# ML estimates (not calculations)

When Rb2BaOs2O7 in I4/mmm is calculated with ML-DFT (r2SCAN), the hole eff. mass is 2.57 mₑ.
When Ra4LuScW2O12 in P-1 is calculated with ML-r2SCAN+U, the hole eff. mass is 3.4 mₑ.
We ran ML-DFT (r2SCAN) on caesium diuranate in C2/m, no. 12 and found that its hole eff. mass is 3.3 mₑ.
We ran ML-DFT (r2SCAN) on BaPb(OH)2I2 in Cm and found that its hole eff. mass is 1.35 mₑ.
When ordered Si0.75Ge2.25As4 in P-43m, no. 215 is calculated with ML-DFT (r2SCAN), the hole eff. mass is 0.44 mₑ.
When dinickel diphosphate in P21/c, no. 14 is calculated with ML-DFT (r2SCAN), the hole eff. mass is 9.4 mₑ.
We ran ML-r2SCAN+rVV10 on ordered Cs0.4K0.6LaZnS3 in C2/m, no. 12 and found that its hole eff. mass is 1.84 mₑ.
When Rb4CaSn2TeS4 in P-3 is calculated with ML-r2SCAN+rVV10, the hole eff. mass is 1.33 mₑ.
When BaTiAs2O8 in C2/m, no. 12 is calculated with ML-DFT (r2SCAN), the hole eff. mass is 3.16 mₑ.
We ran ML-r2SCAN+rVV10 on C7H12AgBrN2B7S in P-1, no. 2 and found that its hole eff. mass is 7.3 mₑ.
When C14H11Ge3O4 in P21 is calculated with ML-r2SCAN+rVV10, the hole eff. mass is 7.5 mₑ.
When InCe7S16Cl16 in C2/m, no. 12 is calculated with ML-r2SCAN+rVV10, the hole eff. mass is 16.1 mₑ.